{"formula": "TaN (10-10) [P-6m2]/orthorhombic NiSi (001) junction", "xc": "ML-r²SCAN+rVV10", "contact potential [eV]": 1.0}
{"formula": "hexagonal YB2 (10-11)/tetragonal MoSi2 (001) junction, lattice match 2", "xc": "ML-r²SCAN+rVV10", "contact potential [eV]": -1.4}
{"formula": "P63/mmc Ti2GaC(0001) on R-3m Bi(01-15)", "xc": "ML-r²SCAN+rVV10", "contact potential [eV]": 0.6}
{"formula": "tetragonal BaNb4O6 (001)/β-Mn-type Mo3Al2C (100) junction", "xc": "ML-r²SCAN+rVV10", "contact potential [eV]": -1.1}
{"formula": "bct In (101)/orthorhombic WP2 (111) junction", "xc": "ML-r²SCAN+rVV10", "contact potential [eV]": -0.7}
{"formula": "orthorhombic CoB (001)/tetragonal YSi2 (001) junction", "xc": "ML-r²SCAN+rVV10", "contact potential [eV]": 0.5}
{"formula": "fcc Ni (111)/orthorhombic BaPd (010) junction", "xc": "ML-r²SCAN+rVV10", "contact potential [eV]": 2.8}
{"formula": "body-centered cubic Na (110)/tetragonal MoB (001) junction", "xc": "ML-r²SCAN+rVV10", "contact potential [eV]": -1.8}
{"formula": "Fd-3m YNi2(100) on Fd-3m LaNi2(111)", "xc": "ML-r²SCAN+rVV10", "contact potential [eV]": 0.6}
{"formula": "Pa-3 CoS2(100) on P6/mmm TaB2(10-12)", "xc": "ML-r²SCAN+rVV10", "contact potential [eV]": 0.8}
{"formula": "Im-3m Li(100) on P63/mmc Pr(0001)", "xc": "ML-r²SCAN+rVV10", "contact potential [eV]": -0.4}
{"formula": "tetragonal Sn (110)/tetragonal MoO2 (100) junction, lattice match 2", "xc": "ML-r²SCAN+rVV10", "contact potential [eV]": -1.8}
{"formula": "β-DyH2 (111)/cubic TiC (100) junction", "xc": "ML-r²SCAN+rVV10", "contact potential [eV]": -1.7}
{"formula": "Pm-3m PrMg(110) on Im-3m V(110)", "xc": "ML-r²SCAN+rVV10", "contact potential [eV]": -1.5}
{"formula": "cubic ScSb (100)/orthorhombic Pt2Ge3 (100) junction", "xc": "ML-r²SCAN+rVV10", "contact potential [eV]": -0.4}
{"formula": "cubic SrHg (100)/cubic ZrRh3 (100) junction", "xc": "ML-r²SCAN+rVV10", "contact potential [eV]": -1.1}
{"formula": "tetragonal Ta5Ge3 (211)/delafossite PtCoO2 (11-20) junction", "xc": "ML-r²SCAN+rVV10", "contact potential [eV]": -0.7}
{"formula": "tetragonal MoSi2 (110)/cubic TaN (100) junction", "xc": "ML-r²SCAN+rVV10", "contact potential [eV]": 1.1}
{"formula": "cubic NbC (100)/hexagonal MnSb (10-10) junction", "xc": "ML-r²SCAN+rVV10", "contact potential [eV]": -1.0}
{"formula": "orthorhombic PdSi (011)/cubic YZn (100) junction", "xc": "ML-r²SCAN+rVV10", "contact potential [eV]": 1.4}
{"formula": "orthorhombic NbB (010)/orthorhombic V3B4 (001) junction", "xc": "ML-r²SCAN+rVV10", "contact potential [eV]": -0.1}
{"formula": "hexagonal Nb3Te4 (10-10)/cubic TiW (110) [bcc (110)] junction, lattice match 2", "xc": "ML-r²SCAN+rVV10", "contact potential [eV]": -0.9}
{"formula": "orthorhombic Zr3AlN (010)/SrGa (100) [Pm-3m] junction", "xc": "ML-r²SCAN+rVV10", "contact potential [eV]": -0.1}
{"formula": "hexagonal Ru (0001)/tetragonal PdHg (111) junction", "xc": "ML-r²SCAN+rVV10", "contact potential [eV]": 0.5}
{"formula": "hexagonal Nb3Te4 (10-10)/cubic FeCo (110) junction", "xc": "ML-r²SCAN+rVV10", "contact potential [eV]": -1.3}
{"formula": "CsCl-type TiRe (100)/orthorhombic ScSi (111) junction", "xc": "ML-r²SCAN+rVV10", "contact potential [eV]": 0.6}
{"formula": "D03 LaMg3 (110)/tetragonal Ni3P (100) junction, lattice match 3", "xc": "ML-r²SCAN+rVV10", "contact potential [eV]": -1.2}
{"formula": "face-centered cubic Pd (111)/trigonal TiSe2 (0001) junction, lattice match 2", "xc": "ML-r²SCAN+rVV10", "contact potential [eV]": -0.2}
{"formula": "GdFeO3-type SrRuO3 (100)/rhombohedral Ti8C5 (01-12) junction", "xc": "ML-r²SCAN+rVV10", "contact potential [eV]": 1.0}
{"formula": "tetragonal Hf2Ge (101)/orthorhombic CuSe2 (010) junction", "xc": "ML-r²SCAN+rVV10", "contact potential [eV]": -1.7}
{"formula": "orthorhombic TiSi (001)/B2 NdCd (110) junction", "xc": "ML-r²SCAN+rVV10", "contact potential [eV]": 0.5}
{"formula": "cubic TiN (100)/hexagonal V2AlC (10-10) junction, lattice match 3", "xc": "ML-r²SCAN+rVV10", "contact potential [eV]": -1.5}